# Machine-learning estimates for known or invented materials (not simulated directly)

Q: What does ML-r2SCAN+rVV10 give for Bi1 P2 S7 Tl2 in No. 15?
A: The predicted gap slope with log volume is 1.49 eV.

Q: What does ML-r2SCAN give for Ra6Y2Ti4O17 (radium yttrium titanium oxide) in No. 194?
A: The predicted gap slope with log volume is -1.00 eV.

Task: estimate the ML-r2SCAN result for ZnAlAsSe in R3m.
Answer: predicted gap slope with log volume -5.08 eV

Q: What does ML-r2SCAN+rVV10 give for Ca4 Se1 Sn4 Te7 in No. 107?
A: The predicted gap slope with log volume is 2.55 eV.

Q: What does ML-r2SCAN give for Li6NI3 in Ibca?
A: The predicted gap slope with log volume is -2.25 eV.

Q: What does ML-r2SCAN+rVV10 give for PdZrSe2 (palladium zirconium selenide) in No. 156?
A: The predicted gap slope with log volume is 2.13 eV.

Q: What does ML-r2SCAN+rVV10 give for CaRb2(CO3)2 in P-3?
A: The predicted gap slope with log volume is -4.05 eV.

Q: What does ML-r2SCAN give for O7 P2 Ti1 in No. 4?
A: The predicted gap slope with log volume is -4.00 eV.

Task: estimate the ML-r2SCAN result for Mg7Sn8HgP16 (magnesium tin mercury phosphide) in No. 2.
Answer: predicted gap slope with log volume -4.71 eV

Task: estimate the ML-r2SCAN+rVV10 result for As2 Se4 Sr1 in No. 9.
Answer: predicted gap slope with log volume 2.39 eV

Q: What does ML-r2SCAN give for Na3TiInF10 (sodium titanium indium fluoride) in No. 144?
A: The predicted gap slope with log volume is -0.57 eV.

Q: What does ML-r2SCAN give for YOCl in P4/nmm?
A: The predicted gap slope with log volume is 3.43 eV.

Task: estimate the ML-r2SCAN+rVV10 result for RaLaCuTe3 in Cmcm.
Answer: predicted gap slope with log volume 1.58 eV

Q: What does ML-r2SCAN+rVV10 give for BaSnS3 (barium tin sulfide) in No. 15?
A: The predicted gap slope with log volume is 0.69 eV.

Q: What does ML-r2SCAN+rVV10 give for K2Mg3S4 (potassium magnesium sulfide) in No. 13?
A: The predicted gap slope with log volume is -4.03 eV.